Machine-learning estimates, not calculations

sapphire (alumina), arsenic-for-oxygen substitution paired with a chlorine-for-oxygen substitution (As_O–Cl_O); ML-predicted HSE06 (remark: shallow levels aren't counted); transition level above valence band (+3/+2): 1.44 eV
beta-gallium oxide (space group C2/m, No. 12), chlorine-for-oxygen substitution paired with a niobium-for-gallium substitution (Cl_O–Nb_Ga); ML-HSE06 (remark: shallow levels aren't counted); transition level above valence band (+2/+1): 3.01 eV
tetragonal rutile tin dioxide, oxygen vacancy paired with interstitial copper (V_O–Cu_i); ML-HSE06 (remark: shallow levels aren't counted); transition level above valence band (+3/+1): 1.76 eV
diamond-cubic Ge (space group Fd-3m), Sn on Ge's site next to interstitial C; ML-estimated HSE06 (remark: shallow levels aren't counted); transition level above valence band (0/-1): 0.72 eV
monoclinic ZrO2 (space group P21/c), Ga on Zr's site next to Te on O's site; ML-HSE06 (remark: shallow levels aren't counted); transition level above valence band (+3/+1): 1.53 eV
β-silicon nitride, carbon-for-silicon substitution paired with a tin-for-silicon substitution (C_Si–Sn_Si); ML-HSE06 (remark: shallow levels aren't counted); transition level above valence band (+1/0): 0.6 eV
4H-SiC (space group P63mc), B on C's site next to interstitial Ni; ML-HSE06 (remark: shallow levels aren't counted); transition level above valence band (0/-1): 1.87 eV
sinoite (disilicon dinitride oxide), germanium-for-silicon substitution paired with interstitial hydrogen (Ge_Si–H_i); surrogate HSE06 (remark: shallow levels aren't counted); transition level above valence band (+1/-1): 3.46 eV